README: all listed values are machine-learned estimates of what the stated method would give and should not be cited as calculations or measurements. Some random noise has been added.

For Ga on Ge's site next to interstitial F in diamond-cubic Ge (Fd-3m), the ML-HSE06 E_bind for neutral defects (positive means attraction) is 0.9 eV.
System: the (Fe(Al) + B(i)) complex in alpha-Al2O3; functional: ML-HSE06; E_bind (positive if bound) for neutral pair from neutral constituents: 3.8 eV.
The E_bind (energy cost of separating the pair) for neutral defects for a Sc-on-In substitution next to interstitial N in InP, according to ML-HSE06, is 1.36 eV.
The ML-r2SCAN functional places the best-site segregation energy for the hafnium interstitial at the boundary between Si (100) and a film of Mo (remark: an idealized interface) at -2.4 eV.
System: Au (111) on Mo-terminated Mo2B (001) (CuAl2 structure) with 0.76 ML of sulfur where the two meet (remark: this method has passed no lab check, and failed one on pairs that react); functional: ML-r2SCAN+rVV10; work of separation (relaxed, with the impurity staying on whichever surface gives the lower energy): about 0.5 J m-2.
Next is F at the N position adjacent to interstitial Ti in GaN, where ML-HSE06 puts the E_bind (isolated defects minus complex) for neutral defects at 0.74 eV.
Within the ML-r2SCAN approximation, the segregation energy per atom (most stable interface position minus a position inside the semiconductor) for the niobium interstitial located at the Si (100)/K boundary (remark: an idealized interface) takes the value -0.8 eV.
We consider a lanthanum atom occupying an indium lattice site adjacent to a bromine atom occupying an oxygen lattice site in indium gallium zinc oxide (InGaZnO4) (#10, ordered mixed crystal), for which the ML-HSE06 E_b (isolated defects minus complex) for neutral defects is 0.81 eV.
Going by ML-r2SCAN+rVV10, the relaxed interfacial work of separation for Rh (111) on OsO2 (101) (rutile structure) with carbon at 2/3 monolayer coverage between them (remark: this method has passed no lab check, and failed one on pairs that react) should be 2.3 J m-2.
